monolayer Sb2Te3 on Pd(110)
functional: ML-r2SCAN+rVV10 with HSE06 band edges
remark: this method failed a lab check
φBn: 0.07 eV

HfN(100)–1L-MoSi₂N₄ interface
functional: ML-r2SCAN+rVV10 with HSE06 band edges
remark: this method failed a lab check
φBn: -0.15 eV